{"compound": "CeZr3Se8", "space_group": "R-3m", "method": "ML-r²SCAN and r²SCAN+rVV10", "electronic permittivity": 10.0}
{"compound": "monoclinic BaPd2S4", "space_group": "No. 11", "method": "ML-HSE06", "predicted band gap [eV]": 1.77}
{"compound": "In0.6875Ga0.3125As/In0.8125Al0.1875As0.5Sb0.5 on InP(001)", "method": "ML-HSE06 + SOC", "remark": "this method failed a lab check", "electron barrier from the first layer into the second [eV]": 0.50}
{"compound": "monoclinic Ag2Cd2S3", "space_group": "No. 12", "method": "ML-r2SCAN", "mean lattice thermal conductivity with one isotope of each element at 300 K by the Boltzmann equation in r2SCAN [W/(m K)]": 0.55}
{"compound": "monoclinic In14O44TiW7(10-1)", "space_group": "No. 12", "method": "ML-BEEF-vdW, on RPBE's structures", "adsorption energy of O by BEEF-vdW [eV]": 2.92}
{"compound": "triclinic Co6FeMn9Nb2", "space_group": "No. 1", "method": "ML-r2SCAN", "shear modulus [GPa]": 87}
{"compound": "In0.5625Al0.4375As/AlAs on InAs(001)", "method": "ML-HSE06 + SOC", "remark": "this method failed a lab check", "electron barrier from the first layer into the second [eV]": 0.26}
{"compound": "amorphous 72HfO2-15ZrO2-7SiO2-6BaO (mol%)", "method": "ML-r²SCAN+rVV10", "remark": "a learned potential made the glass", "Young's modulus [GPa]": 129}
{"compound": "cubic Cs2F6InRb", "space_group": "No. 225", "method": "ML-r2SCAN", "remark": "without LO-TO splitting", "top optical phonon [cm-1]": 500}
{"compound": "rhombohedral Ba3FeO6Rh", "space_group": "No. 167", "method": "ML-HSE06", "predicted band gap [eV]": 2.89}
{"compound": "orthorhombic Ru2Si(101)", "space_group": "No. 62", "method": "ML-r²SCAN+rVV10", "work function [eV]": 4.90}
{"compound": "LiTi3O6", "space_group": "Cm", "system": "(100) surface", "method": "ML-r2SCAN", "surface energy [J/m2]": 0.90}
{"compound": "Sc0.8Sr0.2O1.4–gallium arsenide interface", "method": "ML-r²SCAN with hybrid band edges, after melting in r²SCAN", "remark": "this method failed a lab check", "electron barrier [eV]": 2.00}
{"compound": "bilayer of CrTeI", "method": "ML-r²SCAN+rVV10", "remark": "this method failed a lab check", "work of separation [J/m²]": 0.251}
{"compound": "amorphous As10Se46S44", "method": "ML-r²SCAN with HSE06's shift", "remark": "a learned potential made the glass; this method failed a lab check", "predicted Tauc gap [eV]": 1.78}
{"compound": "amorphous 54.2SiO2-32.8SrO-13B2O3 (mol%)", "method": "ML-r²SCAN+rVV10", "remark": "a learned potential made the glass", "density [g/cm³]": 3.03}